# Estimates from a network trained on simulations for possibly hypothetical materials (not simulated directly)

[ML-r²SCAN] amorphous SiO2/HfO2 gate stack with 3.6×10¹⁴ cations/cm² in its 50% Mg–50% Zr oxide dipole layer (remark: a learned potential made the glass; this method failed a lab check; the HfO2 is largely crystalline): shift in threshold voltage = -0.186 V